Approximate values from a learned model for possibly hypothetical materials (not first-principles results).

| formula | symmetry | functional | average interband dielectric loss factor ε″ over the 800–2500 nm band |
|---|---|---|---|
| CaIr6Ga4 | P-6m2 | ML-r2SCAN | 41.0 |
| LuNi3Rh3As4 | P-6m2 | ML-r2SCAN | 31.1 |
| Sn6TeSe5 | C2/m | ML-r2SCAN+rVV10 | 23.8 |
| HfTiAg₂Se₄ (hafnium titanium silver selenide) | No. 156 | ML-r2SCAN | 8.6 |
| HfSi₂Te | No. 63 | ML-r2SCAN | 15.0 |
| ZrZnInTcAg | No. 1 | ML-r2SCAN | 31.3 |
| Mn2NiSn3 | Cmmm | ML-r2SCAN | 35.5 |
| LaRu2Si2 | Pbca | ML-r2SCAN | 25.3 |
| La₂Cu₃Si₂ (lanthanum copper silicide) | No. 12 | ML-r2SCAN | 29.2 |
| intermetallic CoNi₅Rh₂ | No. 139 | ML-r2SCAN | 58.2 |
| La₂NiPdC (lanthanum nickel palladium carbide) | No. 123 | ML-r2SCAN | 20.1 |
| YMgZrTi₂CoIr₂ | No. 107 | ML-r2SCAN | 35.0 |
| Sr₂ZnSb₆ (strontium zinc antimonide) | No. 12 | ML-r2SCAN+rVV10 | 26.8 |
| intermetallic Zn₃Pt | No. 65 | ML-r2SCAN | 26.9 |
| AlGeBi | No. 1 | ML-r2SCAN+rVV10 | 26.0 |
| Sc4Pt2In | R-3m | ML-r2SCAN | 33.5 |
| intermetallic LaInCu₇Pd₇ | No. 12 | ML-r2SCAN | 42.9 |
| Mg₁₅Ga₂₀AsPd₉ | No. 55 | ML-r2SCAN | 57.7 |
| Nd6Ge2Te3Se | C2/m | ML-r2SCAN+rVV10 | 4.4 |
| Y₈AuSe₄S₃ | No. 166 | ML-r2SCAN | 27.0 |
| intermetallic Ca₁₂Zn₈CoRh₃ | No. 166 | ML-r2SCAN | 38.4 |
| intermetallic ZrPdCu | No. 189 | ML-r2SCAN | 37.9 |
| Li2Rh3Al5 | I4/m | ML-r2SCAN | 36.8 |
| LaPdSn4 | Cmcm | ML-r2SCAN | 51.5 |
| intermetallic Sr₅PdAg₄ | No. 123 | ML-r2SCAN | 7.5 |
| Y4Nb2AgGe3N | P-1 | ML-r2SCAN | 24.9 |
| intermetallic K₃Ag₅In | No. 74 | ML-r2SCAN | 32.2 |
| Chevrel-phase NiMo₆Te₈ | No. 2 | ML-r2SCAN | 12.4 |
| intermetallic Ta₆Al₅Cu | No. 71 | ML-r2SCAN | 42.5 |
| intermetallic CaMg₁₂ | No. 139 | ML-r2SCAN | 64.4 |
| intermetallic CaMg₂Au₄Ga | No. 166 | ML-r2SCAN | 41.2 |
| Ni2Ir3Ga | P4/mmm | ML-r2SCAN | 61.6 |